Surrogate-model predictions

crystal  method  remark  result
cubic Ca(111) with a cubic MgAu(111) overlayer  estimated r2SCAN+rVV10  -  work of interfacial separation 2.16 J/m^2
Na(110)/TiSi(110) interface  estimated r2SCAN+rVV10  this method has passed no lab check, and failed one on pairs that react  work of separation (WoS) 1.04 J/m^2
trigonal Ag2F(01-11) with a hexagonal Pt2Ge(11-21) overlayer  estimated r2SCAN+rVV10  -  work of interfacial separation 1.68 J/m^2
rhombohedral ZnSnF6(01-12) with a rhombohedral Sr3P2O8(01-12) overlayer  estimated r2SCAN+rVV10  -  work of interfacial separation 0.96 J/m^2
hexagonal CdSe(11-20) with a cubic Bi2Ru2O7(100) overlayer  estimated r2SCAN+rVV10  this method failed a lab check: work of separation  work of interfacial separation 0.97 J/m^2
hexagonal WC(10-10) with a hexagonal V2AlC(0001) overlayer  estimated r2SCAN+rVV10  -  work of interfacial separation 6.39 J/m^2
Sr(001)/YOF(0001) interface  estimated r2SCAN+rVV10  this method failed a lab check: a work of adhesion's change between two substrates  work of separation (WoS) 0.51 J/m^2
Pnma Ir2Si(100) on I-42d CaGeN2(001)  estimated r2SCAN+rVV10  this method failed a lab check: work of separation  work of interfacial separation 3.11 J/m^2
Fm-3m Ag(100) on P63/mmc Tc(0001)  estimated r2SCAN+rVV10  -  work of interfacial separation 2.99 J/m^2
orthorhombic Cu3Sn(001) with a cubic YbIn(110) overlayer  estimated r2SCAN+rVV10  -  work of interfacial separation 1.97 J/m^2
Cmcm NiB(110) on P6222 TaGe2(10-10)  estimated r2SCAN+rVV10  -  work of interfacial separation 3.28 J/m^2
cubic TiN(100) with a cubic V3Si(110) overlayer  estimated r2SCAN+rVV10  -  work of interfacial separation 3.33 J/m^2